amorphous Sb35In23Se42
functional: ML-r²SCAN with HSE06's shift
remark: a learned potential made the glass; this method failed a lab check
predicted Tauc optical gap: 0.5 eV

amorphous S0.54Te0.32As0.14
functional: ML-r²SCAN with HSE06's shift
remark: a learned potential made the glass; this method failed a lab check
predicted Tauc optical gap: 1.0 eV

amorphous silicon barium oxynitride (Si0.74Ba0.26O0.289N0.967)
functional: ML-r²SCAN with HSE06's shift
remark: a learned potential made the glass; this method failed a lab check
predicted Tauc optical gap: 4.0 eV

amorphous titanium lanthanum oxynitride (Ti0.89La0.11O1.775N0.113)
functional: ML-r²SCAN with HSE06's shift
remark: a learned potential made the glass; this method failed a lab check
predicted Tauc optical gap: 3.8 eV

amorphous Hf0.73Nb0.27O2.13
functional: ML-r²SCAN with HSE06's shift
remark: a learned potential made the glass; this method failed a lab check
predicted Tauc optical gap: 4.4 eV

amorphous Ge0.61Sr0.31P0.08O1.73
functional: ML-r²SCAN with HSE06's shift
remark: a learned potential made the glass; this method failed a lab check
predicted Tauc optical gap: 4.7 eV

amorphous hafnium lutetium oxynitride (Hf0.56Lu0.44O0.712N0.712)
functional: ML-r²SCAN with HSE06's shift
remark: a learned potential made the glass; this method failed a lab check
predicted Tauc optical gap: 3.2 eV

amorphous Si0.35Se0.26S0.23Ca0.16
functional: ML-r²SCAN with HSE06's shift
remark: a learned potential made the glass; this method failed a lab check
predicted Tauc optical gap: 2.6 eV

amorphous silicon zirconium yttrium magnesium oxynitride (Si0.48Zr0.19Y0.17Mg0.16O1.32N0.29)
functional: ML-r²SCAN with HSE06's shift
remark: a learned potential made the glass; this method failed a lab check
predicted Tauc optical gap: 4.5 eV

amorphous Sb0.43Se0.3As0.16Ge0.11
functional: ML-r²SCAN with HSE06's shift
remark: a learned potential made the glass; this method failed a lab check
predicted Tauc optical gap: 0.6 eV

amorphous Se0.57Y0.27Te0.16
functional: ML-r²SCAN with HSE06's shift
remark: a learned potential made the glass; this method failed a lab check
predicted Tauc optical gap: 1.6 eV

amorphous Se0.57Sn0.43
functional: ML-r²SCAN with HSE06's shift
remark: a learned potential made the glass; this method failed a lab check
predicted Tauc optical gap: 1.0 eV

amorphous Si0.79Sb0.12As0.09
functional: ML-r²SCAN with HSE06's shift
remark: a learned potential made the glass; this method failed a lab check
predicted Tauc optical gap: 1.1 eV

amorphous Te0.58Ag0.23Sn0.19
functional: ML-r²SCAN with HSE06's shift
remark: a learned potential made the glass; this method failed a lab check
predicted Tauc optical gap: 0.4 eV

amorphous Sn0.71Al0.17Hf0.12O1.92
functional: ML-r²SCAN with HSE06's shift
remark: a learned potential made the glass; this method failed a lab check
predicted Tauc optical gap: 2.8 eV

amorphous Ge0.32Te0.3In0.27As0.11
functional: ML-r²SCAN with HSE06's shift
remark: a learned potential made the glass; this method failed a lab check
predicted Tauc optical gap: 0.3 eV